IrRh2Rb3Se6(31-3) [C2/m, monoclinic], from the bulk band edges / ML-HSE06 hybrid DFT / ionization energy: 4.29 eV
Ti2MnSr3O9(01-13) [P-3m1, trigonal], from the bulk band edges / ML-HSE06 hybrid DFT / ionization energy: 7.29 eV
Ba3BiRu2O9 [C2/c], (010) surface, from the bulk band edges / ML-r2SCAN meta-GGA / ionization energy: 3.17 eV
Mn2Ba3O7(100) [Cmc2_1, orthorhombic], from the bulk band edges / ML-HSE06 hybrid DFT / ionization energy: 4.00 eV
Ga3RhO6 [R-3], (10-11) surface, from the bulk band edges / ML-r2SCAN meta-GGA / ionization energy: 6.25 eV
HfSi2O6 [P-1], (21-1) surface, from the bulk band edges / ML-HSE06 hybrid DFT / ionization energy: 9.27 eV
ScLa3O6(110) [Cmc2_1, orthorhombic], from the bulk band edges / ML-HSE06 hybrid DFT / ionization energy: 5.57 eV
strontium orthovanadate (Sr3V2O8) [P2_12_12_1, orthorhombic], (011) facet, from the bulk band edges / ML-r2SCAN meta-GGA / ionization energy: 6.00 eV
Ge4Se3S(001) [P2/c, monoclinic], from the bulk band edges / ML-r2SCAN+rVV10 / ionization energy: 4.57 eV
Sc4N2S3(111) [Pnnm, orthorhombic], from the bulk band edges / ML-r2SCAN meta-GGA / ionization energy: 5.18 eV
Cs2I3O8(IO3) [P63], (10-10) surface, from the bulk band edges / ML-r2SCAN meta-GGA / ionization energy: 6.97 eV
magnesium silicon nitride (MgSiN2) [I-42d, tetragonal], (110) facet, from the bulk band edges / ML-HSE06 hybrid DFT / ionization energy: 6.58 eV
BiTaCl8 [C2/c], (22-1) surface, from the bulk band edges / ML-r2SCAN+rVV10 / ionization energy: 7.92 eV
LaMgSbO6 [Pna21], (100) surface, from the bulk band edges / ML-HSE06 hybrid DFT / ionization energy: 7.00 eV
Sr10P6O24Se(0001) [P-3, trigonal], from the bulk band edges / ML-r2SCAN meta-GGA / ionization energy: 4.23 eV
Cd3CaSe4(001) [I-42m, tetragonal], from the bulk band edges / ML-r2SCAN+rVV10 / ionization energy: 6.07 eV
BaGa2O7C2(01-12) [R32, rhombohedral], from the bulk band edges / ML-r2SCAN meta-GGA / ionization energy: 6.83 eV
GeSb2S4(10-110) [R-3m, rhombohedral], from the bulk band edges / ML-r2SCAN+rVV10 / ionization energy: 4.93 eV
SnTiCr7Zn23N32(001) [Cm, monoclinic], from the bulk band edges / ML-r2SCAN meta-GGA / ionization energy: 5.31 eV
Ca18H16CdN14O2(01-1) [P-1, triclinic], from the bulk band edges / ML-HSE06 hybrid DFT / ionization energy: 3.59 eV
Sn3P4(100) [Fd-3m, cubic], from the bulk band edges / ML-r2SCAN meta-GGA / ionization energy: 5.38 eV
Hg3Be2Ba10Te15(210) [Pnma, orthorhombic], from the bulk band edges / ML-HSE06 hybrid DFT / ionization energy: 4.76 eV
Zn7Cu2O9(12-2) [P-1, triclinic], from the bulk band edges / ML-r2SCAN meta-GGA / ionization energy: 5.29 eV
V2Ba3Te8(10-11) [R-3m, rhombohedral], from the bulk band edges / ML-HSE06 hybrid DFT / ionization energy: 4.39 eV